Approximate values from a learned model for materials that may not exist.

crystal & functional & remark & result \\
\hline
amorphous Si77Co23 oxide & ML-r2SCAN+rVV10 & a learned potential made the glass & density 2.6 g/cm³ \\
Al0.3125Ga0.6875As/In0.125Ga0.875As on InP(001) & ML-HSE06+SOC & this method failed a lab check & hole barrier from the first layer into the second -0.1 eV \\